Estimated by a model fitted to DFT

gallium(III) arsenide, interstitial Be atom next to an interstitial H atom | estimated HSE06 | pair binding energy (positive if bound) for Fermi energy at the conduction band edge 1.23 eV
anatase (titania), P substituting for O next to Zr substituting for Ti | ML-HSE06 | pair binding energy (positive if bound) for Fermi energy at mid-gap -0.03 eV
4H-silicon carbide, vanadium substituting for Si next to an interstitial Cu atom | ML-HSE06 | pair binding energy (positive if bound) for $\mathrm{vanadium_{Si}}^{•}$ + $\mathrm{Cu_{i}}^{•}$ → ($\mathrm{vanadium_{Si}}$–$\mathrm{Cu_{i}}$)$^{••}$ 0.22 eV
magnesia, C substituting for Mg next to K substituting for Mg | estimated HSE06 | pair binding energy (positive if bound) for $\mathrm{C_{Mg}}^{••}$ + $\mathrm{K_{Mg}}^{×}$ → ($\mathrm{C_{Mg}}$–$\mathrm{K_{Mg}}$)$^{••}$ 1.37 eV
gallium(III) nitride, Re substituting for Ga next to an interstitial Fe atom | ML-HSE06 | pair binding energy (positive if bound) for Fermi energy at mid-gap 0.13 eV
quartz (silicon dioxide) in P3$_2$21, No. 154, As substituting for O next to N substituting for O | ML-estimated HSE06 | pair binding energy (positive if bound) for $\mathrm{As_{O}}^{×}$ + $\mathrm{N_{O}}^{×}$ → ($\mathrm{As_{O}}$–$\mathrm{N_{O}}$)$^{×}$ 2.11 eV
beta-gallium(III) oxide in C2/m, No. 12, interstitial Cl atom next to an interstitial Co atom | ML-estimated HSE06 | pair binding energy (positive if bound) for Fermi energy at mid-gap -0.37 eV
2H-MoS2 in P63/mmc, Ti on Mo's site next to Ti on Mo's site | estimated HSE06 | pair binding energy (positive if bound) for Fermi energy at the valence band edge 0.12 eV